Estimated by a model fitted to DFT

ML-HSE06 run on TiO2 (space group P42/mnm), 0 state of the Ge interstitial, rutile finished: migration enthalpy = 0.88 eV
ML-r2SCAN run on bulk 2H-MoS2, mobile interstitial O [-2] finished: migration energy = 1.61 eV
surrogate r2SCAN run on HfO2 (space group Pca21), migration of interstitial Sr, polar orthorhombic, charge +2 finished: rate-limiting migration barrier = 2.13 eV
ML-HSE06 run on alpha-quartz SiO2 (space group P3221), nearest-neighbor pair of a Cr atom at an interstitial site and Sn in place of one Si atom (remark: shallow levels aren't counted) finished: ε(+1/0) above the valence band maximum = 3.77 eV
surrogate HSE06 run on wurtzite AlN (space group P63mc), substitutional P on the N sublattice beside a Ca atom occupying an Al site (remark: shallow levels aren't counted) finished: thermodynamic 0/-1 level above the valence band = 2.05 eV
ML-predicted HSE06 run on Ge-I, nearest-neighbor pair of a Co atom at an interstitial site and In at a Ge site finished: binding energy with the Fermi level at the conduction band's bottom = 0.38 eV
ML-HSE06 run on α-Al2O3, interstitial K atom immediately neighbouring Ga on the Al sublattice finished: energy gain upon Ga_Al(-2) + K_i(+1) → Ga_Al–K_i(-1) = 1.68 eV
ML-HSE06 run on 4H-SiC, Ga-on-Si substitution as a nearest neighbour of the Sc_C substitutional defect finished: binding energy (Fermi level at mid-gap) = 0.7 eV
ML-HSE06 run on monoclinic ZrO2 (space group P21/c), extra, interstitial carbon atom next to a copper interstitial finished: fixed-charge binding energy for C_i(+4) + Cu_i(+2) → C_i–Cu_i(+6) = -1.04 eV
ML-r2SCAN run on Ga2O3 (space group C2/m), Mn in interstitial configuration carrying total charge +4, β-phase finished: migration enthalpy = 1.17 eV
ML-r2SCAN run on MgO, Sb_i carrying total charge +3, rock-salt finished: energy barrier for diffusion (excluding formation) = 2.27 eV
estimated HSE06 run on In0.5Ga0.5As, with In and Ga in alternate (001) planes (the real alloy is mostly random), Si on In's site next to interstitial K finished: association energy for Si_In(+1) + K_i(+1) + 2 e⁻ → Si_In–K_i(0) = -0.3 eV
ML-predicted HSE06 run on zinc-blende GaP (space group F-43m), Ag_Ga substitution next to a V_Ga vacancy (remark: shallow levels aren't counted) finished: thermodynamic -3/-4 level above the valence band = 1.63 eV
ML-predicted HSE06 run on alpha-quartz GeO2 (space group P3121), complex of Lu substituting for Ge and a Ti_Ge substitution (remark: shallow levels aren't counted) finished: transition level above valence band (0/-1) = 2.02 eV
surrogate HSE06 run on bixbyite In2O3, one Cl atom in place of a host O atom paired with C at a site normally held by O at nearest-neighbour distance finished: binding energy (positive if they attract) (C_O(+4) + Cl_O(+1) → C_O–Cl_O(+5)) = -1.08 eV
ML-HSE06 run on silicon, N on Si's site next to interstitial Cr finished: Fermi-level-dependent binding energy at mid-gap = 1.53 eV
ML-predicted HSE06 run on cubic Y2O3 (space group Ia-3), substitutional Be on the Y site in the first coordination shell of a single Zn atom replacing Y finished: complex binding energy for total charge -2 = 0.15 eV
ML-estimated HSE06 run on alpha-GaN, nearest-neighbour configuration of the N interstitial and the V_Ga defect finished: neutral-state association energy = 4.8 eV
ML-predicted HSE06 run on hexagonal La2O3 (space group P-3m1), complex of substitutional Lu on the La sublattice and Te in place of one O atom (remark: shallow levels aren't counted) finished: thermodynamic +6/+4 level above the valence band = 0.82 eV
ML-predicted HSE06 run on rutile SnO2, Si atom occupying a Sn site beside substitutional Sb on the Sn sublattice finished: binding energy of the complex formed via Sb_Sn(+1) + Si_Sn(+1) → Sb_Sn–Si_Sn(+2) = -0.21 eV
ML-predicted HSE06 run on zinc-blende BAs, Si(i) in the -1 charge state finished: energy barrier for diffusion (excluding formation) = 1.29 eV
ML-HSE06 run on crystalline InGaZnO4, with Ga and Zn ordered in rows, Ga_Zn-Mg_In complex (remark: shallow levels aren't counted) finished: transition level above valence band (+1/0) = 0.15 eV
estimated HSE06 run on cubic BN, Mo on B's site next to Ta on B's site (remark: shallow levels aren't counted) finished: +5/+4 charge-state transition energy above the VBM = 0.11 eV
ML-predicted HSE06 run on zinc-blende GaAs (space group F-43m), extra Cr atom between lattice sites in the first coordination shell of C substituting for As (remark: shallow levels aren't counted) finished: transition level for 0/-1 relative to the VBM = 1.34 eV
surrogate HSE06 run on Hf0.5Zr0.5O2 in hafnia's polar orthorhombic form, with Hf and Zr in alternate (001) planes, W on the Hf site next to the Zr vacancy finished: binding energy (positive if they attract) (Fermi level at the host's own trapped hole's level) = 0.22 eV
ML-estimated HSE06 run on C (space group Fd-3m), In-on-C substitution next to the Mg-on-C substitution (remark: shallow levels aren't counted) finished: transition level above valence band (0/-1) = 2.18 eV
ML-r2SCAN run on fluorite-type CoSi2, Sn on the Si site paired with a Si vacancy finished: activation energy for migration = 2.3 eV
surrogate r2SCAN run on InP, Ti interstitial in the +1 charge state, zinc-blende finished: hopping barrier for long-range diffusion = 1.27 eV
ML-predicted HSE06 run on beta-Si3N4 (space group P63/m), interstitial K atom in the first coordination shell of Mn on the Si sublattice (remark: shallow levels aren't counted) finished: (0/-1) level measured from the valence band maximum = 2.69 eV
ML-predicted HSE06 run on fluorite CaF2, F vacancy and the K_i defect on neighbouring sites (remark: shallow levels aren't counted) finished: E_C − ε(+2/+1) = 2.67 eV
surrogate HSE06 run on Sc2O3 (space group Ia-3), S(O) diffusing via V(O), q = +2, bixbyite finished: energy barrier for diffusion (excluding formation) = 1.8 eV
surrogate r2SCAN run on WS2 (space group P63/mmc), Nb_i^+3, bulk 2H finished: energy barrier for diffusion (excluding formation) = 1.44 eV